Neural-network predictions for possibly hypothetical materials (not first-principles results):

- ScKTa<sub>2</sub>O<sub>7</sub> (scandium potassium tantalum oxide) [I-4m2]: ML-r2SCAN shear modulus 67 GPa
- C<sub>10</sub>H<sub>15</sub>AuFOP [P-1]: ML-r2SCAN+rVV10 hole mass 6 m₀
- InSe monolayer/Mo(111): ML-r2SCAN+rVV10 with HSE06 band edges (remark: this method failed a lab check) Schottky barrier Φ<sub>n</sub> 1.0 eV
- hafnium silicon boron titanium oxide glass (Hf<sub>0.35</sub>Si<sub>0.28</sub>B<sub>0.22</sub>Ti<sub>0.15</sub>O<sub>1.89</sub>): ML-r2SCAN (remark: a learned potential made the glass) static k value 10
- Y<sub>2</sub>Co<sub>2</sub>O<sub>7</sub> (yttrium cobalt oxide) [R-3]: ML-r2SCAN+U (remark: without LO-TO splitting) highest-frequency Γ mode without LO–TO splitting 659 1/cm
- CaAgCl<sub>3</sub> (calcium silver chloride) [R3c]: ML-r2SCAN+rVV10 (remark: without LO-TO splitting) highest-frequency Γ mode without LO–TO splitting 271 1/cm
- K4BaCa3P4 [P-62m]: ML-HSE06 with spin-orbit coupling where it matters, over all directions electron effective mass m* 0.4 m₀
- amorphous B65H20N15 at 2.525 g/cm³: ML-r2SCAN+rVV10 (remark: a learned potential made the glass) E<sub>form</sub> -0.1 eV per atom
- R-3m KNdS2(10-14) on Cmcm CdTi2O5(110): ML-r2SCAN+rVV10 with HSE06 band edges (remark: 4f levels left out) valence band offset E<sub>v</sub>(KNdS<sub>2</sub>) − E<sub>v</sub>(CdTi<sub>2</sub>O<sub>5</sub>) 1.5 eV
- KLiMnO<sub>2</sub> (potassium lithium manganese oxide) [Cccm]: ML-r2SCAN+U and HSE06 static dielectric constant ε<sub>0</sub> 10
- ordered Mg<sub>0.5</sub>Zn<sub>0.5</sub>Se(118) surface [P-4m2], from the bulk band edges: ML-HSE06 ionization potential 6.6 eV
- WSe<sub>2</sub> monolayer covered by Sc<sub>0.9</sub>Ti<sub>0.1</sub>O<sub>0.94</sub>N<sub>0.4</sub>: ML-r2SCAN with hybrid band edges (remark: a learned potential made the glass; this method failed a lab check) conduction band offset E<sub>c</sub>(Sc<sub>0.9</sub>Ti<sub>0.1</sub>O<sub>0.94</sub>N<sub>0.4</sub>) − E<sub>c</sub>(WSe<sub>2</sub>) 1.6 eV
- AlW<sub>10</sub>Si<sub>9</sub>N<sub>20</sub> [P1]: ML-r2SCAN bulk elastic modulus 203 GPa
- ZnGeO<sub>3</sub> [R3c], Sb<sub>Ge</sub> center: ML-r2SCAN with HSE06 band edges (remark: further charges may be stable) (+/0) donor level above the valence band 3.7 eV
- C2/c Nb2O5(100) on I-42d CuAlS2(101): ML-r2SCAN+rVV10 with HSE06 band edges valence band offset E<sub>v</sub>(Nb<sub>2</sub>O<sub>5</sub>) − E<sub>v</sub>(CuAlS<sub>2</sub>) -3.0 eV
- NbB(010) (Cmcm)/BaGeF<sub>6</sub>(11-20) (R-3m): ML-r2SCAN+rVV10 with HSE06 band edges (remark: this method failed a lab check) Schottky barrier Φ<sub>n</sub> 1.1 eV
- CsInH<sub>2</sub>P<sub>2</sub>O<sub>8</sub> [P-1], V<sub>In</sub><sup>×</sup> center, In-rich: ML-r2SCAN ΔE<sub>f</sub> 10.0 eV
- InGaN (18.75% In)/AlGaN (6.25% Al) heterostructure grown on GaN(0001): ML-HSE06+SOC (remark: this method failed a lab check) conduction band offset E<sub>c</sub>(Al<sub>0.0625</sub>Ga<sub>0.9375</sub>N) − E<sub>c</sub>(In<sub>0.1875</sub>Ga<sub>0.8125</sub>N) 0.6 eV
- MgBe4BN2 [P63/mmc], (10-11) surface: ML-r2SCAN vacuum work function 3.2 eV
- In0.375Ga0.625As0.9375Sb0.0625/In0.125Al0.875P on GaAs(001): ML-HSE06+SOC (remark: this method failed a lab check) valence band offset E<sub>v</sub>(In<sub>0.375</sub>Ga<sub>0.625</sub>As<sub>0.9375</sub>Sb<sub>0.0625</sub>) − E<sub>v</sub>(In<sub>0.125</sub>Al<sub>0.875</sub>P) 1.1 eV
- PbHf<sub>0.25</sub>Sn<sub>0.75</sub>O<sub>3</sub>/Sr<sub>0.5</sub>Ca<sub>0.5</sub>Hf<sub>0.25</sub>Sn<sub>0.75</sub>O<sub>3</sub> heterostructure grown on Ba<sub>0.5</sub>Pb<sub>0.5</sub>Zr<sub>0.5</sub>Ge<sub>0.5</sub>O<sub>3</sub>(001): an ML model of a dielectric-dependent hybrid+SOC (remark: this method failed a lab check) valence band offset E<sub>v</sub>(PbHf<sub>0.25</sub>Sn<sub>0.75</sub>O<sub>3</sub>) − E<sub>v</sub>(Sr<sub>0.5</sub>Ca<sub>0.5</sub>Hf<sub>0.25</sub>Sn<sub>0.75</sub>O<sub>3</sub>) 1.2 eV
- InSe monolayer/Sb(01-12): ML-r2SCAN+rVV10 unrelaxed work of separation W<sub>sep</sub> 0.3 J m⁻²
- La<sub>3</sub>ScSb<sub>4</sub> (lanthanum scandium antimonide) [Cmmm]: ML-r2SCAN+rVV10 bulk elastic modulus 60 GPa
- Rh<sub>4</sub>IrPt intermetallic [P4/mmm], (111) surface plane: ML-RPBE energy of nitrogen adsorption with the revised Perdew–Burke–Ernzerhof (RPBE) functional -0.3 eV